ML estimates for real and hypothetical materials (not simulated directly)

Crystal; Theory; Specific interface energy γ_i [J m⁻²]
Ta/ZnO(000-1); ML-r2SCAN meta-GGA; -2.8
Ta5Si3 on BeTe(110); ML-r2SCAN meta-GGA; 1.6
YRh/SiGe(001); ML-r2SCAN meta-GGA; -0.3
Ni3Sb/Ge(001); ML-r2SCAN meta-GGA; 0.5